A fitted model's guesses (not simulated directly):

- hexagonal Br1 La1 N2 Pb2 (P6_3/mmc): ML-r²SCAN shifted to the HSE06 gap index of refraction at 589 nm 2.97
- monoclinic Br2 Cl2 Cs2 S2 U1 (P2_1/c): ML-r²SCAN shifted to the HSE06 gap with spin–orbit coupling index of refraction at 589 nm 1.98
- monoclinic C8H8GePo (P2_1/c): ML-r²SCAN+rVV10 shifted to the HSE06 gap index of refraction at 589 nm 2.10
- Sb2SSe2 (R3m): ML-r²SCAN+rVV10 shifted to the HSE06 gap index of refraction at 589 nm 5.67
- monoclinic Ce1 O5 W1 (C2/c): ML-r²SCAN shifted to the HSE06 gap with spin–orbit coupling index of refraction at 589 nm 2.33
- ScInN2 (P-6m2): ML-r²SCAN shifted to the HSE06 gap index of refraction at 589 nm 2.82
- rhombohedral Na1 S2 Sm1 (R-3m): ML-r²SCAN shifted to the HSE06 gap index of refraction at 589 nm 2.35
- monoclinic La2 O6 Sn1 Sr2 (C2/m): ML-r²SCAN shifted to the HSE06 gap index of refraction at 589 nm 2.21
- cubic Se1 Sr1 (Pm-3m): ML-r²SCAN shifted to the HSE06 gap index of refraction at 589 nm 2.60
- triclinic Cs6 K1 O12 Pa3 Rb2 (P-1): ML-r²SCAN shifted to the HSE06 gap index of refraction at 589 nm 1.85
- orthorhombic Ac2 Na1 O6 Re1 (Pmn2_1): ML-r²SCAN shifted to the HSE06 gap index of refraction at 589 nm 2.11
- trigonal Br2 Pb2 Te1 (P-3m1): ML-r²SCAN shifted to the HSE06 gap with spin–orbit coupling index of refraction at 589 nm 3.85
- rhombohedral O12 Pu3 Rb2 Sn1 (R-3m): ML-r²SCAN shifted to the HSE06 gap index of refraction at 589 nm 2.36
- triclinic C15H14ZnN2S4 (P-1): ML-r²SCAN+rVV10 shifted to the HSE06 gap index of refraction at 589 nm 2.00
- monoclinic Al1 H1 Na1 O10 P3 (C2): ML-r²SCAN shifted to the HSE06 gap index of refraction at 589 nm 1.57
- monoclinic B19 Cl4 H16 O1 (Cc): ML-r²SCAN+rVV10 shifted to the HSE06 gap index of refraction at 589 nm 1.79